Estimated by a model fitted to DFT

compound	symmetry	system	theory	remark	result
4H-SiC	P63mc	Si_C-V_Si complex	ML-estimated HSE06	-	binding energy (positive if they attract) (Si_C(0) + v_Si(0) → Si_C–v_Si(0)) 2.62 eV
zinc-blende GaAs	-	Be on Ga's site next to Ta on Ga's site	ML-estimated HSE06	shallow levels aren't counted	transition level above valence band (+1/0) 0.85 eV
monoclinic HfO2	P21/c	As_O-Ba_Hf complex	estimated HSE06	-	binding energy (positive if they attract) (Fermi level at the conduction band's bottom) -0.14 eV
alpha-quartz GeO2	-	Cl on O's site next to F on O's site	estimated HSE06	-	complex binding energy with E_F at the conduction band's bottom 1.17 eV
wurtzite BeO	-	single Li atom replacing Be paired with the N_O substitutional defect at nearest-neighbour distance	estimated HSE06	-	neutral-state association energy 1.74 eV
wurtzite GaN	-	As on N's site next to Na on Ga's site	ML-estimated HSE06	-	binding energy (positive if they attract) (As_N(+1) + Na_Ga(+1) + h⁺ → As_N–Na_Ga(+3)) 2.76 eV
alpha-quartz SiO2	P3221	Al_Si-Cu_Si pair	ML-HSE06	shallow levels aren't counted	ε(-1/-2) − E_V 2.76 eV
theta-Al2O3	C2/m	B on Al's site next to Cd on Al's site	estimated HSE06	-	equilibrium binding energy at the valence band's top 0.14 eV
cubic C	Fd-3m, #227	complex formed by a substitutional vanadium atom and a substitutional nitrogen atom	ML-HSE06	shallow levels aren't counted	(0/-) thermodynamic transition level above the valence band edge 4.57 eV
rutile SnO2	-	+1 state of interstitial Mo atoms	ML-predicted r2SCAN	-	migration barrier 1.04 eV
periclase (MgO)	-	F at a site normally held by O immediately neighbouring Sb at a site normally held by Mg	surrogate HSE06	-	association energy for F_O(+1) + Sb_Mg(-1) → F_O–Sb_Mg(0) 1.24 eV
Si2N2O	Cmc21	I atom occupying an O site next to a N interstitial	ML-HSE06	-	binding energy associated with I_O(+1) + N_i(-1) → I_O–N_i(0) 1.79 eV
zinc-blende InP	-	nearest-neighbour configuration of a single Sc atom replacing In and Sn occupying one In site	estimated HSE06	-	binding energy (Fermi level at the valence band's top) -0.01 eV
antiferrodistortive SrTiO3	-	boron substituting for titanium next to boron substituting for titanium	estimated HSE06	-	binding energy of the complex formed via B_Ti(-1) + B_Ti(-1) → B_Ti–B_Ti(-2) 0.1 eV
monoclinic ZrO2	-	Sc substituting for Zr directly beside the Ni interstitial	ML-predicted HSE06	-	charge-conserving binding energy for Sc_Zr(-1) + Ni_i(+1) → Sc_Zr–Ni_i(0) 0.52 eV
zircon, ZrSiO4	-	Ti_Si substitutional defect with substitutional Y on the Zr site as its nearest neighbour	surrogate HSE06	-	E_B (neutral) 0.24 eV